Ca1 F8 Lu2 [C2/m, monoclinic], Ca/Lu site exchange, charge: 0; ML-r2SCAN+rVV10; antisite pair formation energy (nearby sites) 0.9 eV
Fe<sub>3</sub>O<sub>4</sub>(110) (Fd-3m) deposited on Ni<sub>3</sub>C(10-14) (R-3c), coincidence cell 2; ML-r2SCAN+rVV10 (remark: this method failed a lab check); work of separation W<sub>sep</sub> 2.6 J/m2